# Output of a DFT surrogate

Calculations on intermetallic V4Fe4Hf3 in I4/mmm with ML-r2SCAN yield a plasmonic quality −ε1/ε2 at 633 nm of 0.0.

Calculations on intermetallic Nb4CoPd3Pt8 in P-3 with ML-r2SCAN yield a plasmonic quality −ε1/ε2 at 633 nm of 0.0.

Calculations on Y4Al6Zn3Pt4 in R-3m with ML-r2SCAN yield a plasmonic quality −ε1/ε2 at 633 nm of 0.4.

With ML-r2SCAN, we obtain for intermetallic Ba2Cd17 in P4_2/mmc a plasmonic quality −ε1/ε2 at 633 nm of 0.8.

With ML-r2SCAN, we obtain for BaGeIn11 in C2/m a plasmonic quality −ε1/ε2 at 633 nm of 1.1.

Calculations on intermetallic Ag6Pt in R-3m with ML-r2SCAN yield a plasmonic quality −ε1/ε2 at 633 nm of 1.8.

Calculations on Sc4Ge2As in I4/mmm with ML-r2SCAN yield a plasmonic quality −ε1/ε2 at 633 nm of 0.0.

Calculations on intermetallic Al8RhPd3 in P4/mmm with ML-r2SCAN yield a plasmonic quality −ε1/ε2 at 633 nm of 0.3.

Calculations on Pt4AuC (platinum gold carbide) in C2/c with ML-r2SCAN yield a plasmonic quality −ε1/ε2 at 633 nm of 0.3.

With ML-r2SCAN, we obtain for Hf6Sn in R-3m a plasmonic quality −ε1/ε2 at 633 nm of 0.1.

Calculations on Co4Cr5Ag in P4/mmm with ML-r2SCAN yield a plasmonic quality −ε1/ε2 at 633 nm of 0.0.

With ML-r2SCAN, we obtain for Y6Ag5Si (yttrium silver silicide) in Cmmm a plasmonic quality −ε1/ε2 at 633 nm of 0.2.

With ML-r2SCAN, we obtain for intermetallic BiPtAuLa in F-43m a plasmonic quality −ε1/ε2 at 633 nm of 0.4.

Calculations on La2Rh3PdSi4 (lanthanum rhodium palladium silicide) in P-4m2 with ML-r2SCAN yield a plasmonic quality −ε1/ε2 at 633 nm of 0.3.

Calculations on intermetallic Ti2Ta2Ir in I4/mmm with ML-r2SCAN yield a plasmonic quality −ε1/ε2 at 633 nm of 0.2.

With ML-r2SCAN, we obtain for Y3Ir3O (yttrium iridium oxide) in Cmcm a plasmonic quality −ε1/ε2 at 633 nm of 0.0.

Calculations on intermetallic Pr3Ag4Sn4 in Immm with ML-r2SCAN yield a plasmonic quality −ε1/ε2 at 633 nm of 0.0.

With ML-r2SCAN, we obtain for Y2MgF4Sn3 in P-4m2 a plasmonic quality −ε1/ε2 at 633 nm of 0.2.

Calculations on intermetallic TmLu3Al8 in P3m1 with ML-r2SCAN yield a plasmonic quality −ε1/ε2 at 633 nm of 0.0.

Calculations on SrLaAgIn in F-43m with ML-r2SCAN yield a plasmonic quality −ε1/ε2 at 633 nm of 0.1.

With ML-r2SCAN, we obtain for intermetallic Sr2RhPt4Al3 in P-4m2 a plasmonic quality −ε1/ε2 at 633 nm of 0.4.

With ML-r2SCAN, we obtain for intermetallic IrZn2Al4 in Cmcm a plasmonic quality −ε1/ε2 at 633 nm of 0.0.

Calculations on intermetallic Mg5V in I4/mcm with ML-r2SCAN yield a plasmonic quality −ε1/ε2 at 633 nm of 0.7.

Calculations on intermetallic Ca5RuZn2 in Pbam with ML-r2SCAN yield a plasmonic quality −ε1/ε2 at 633 nm of 0.5.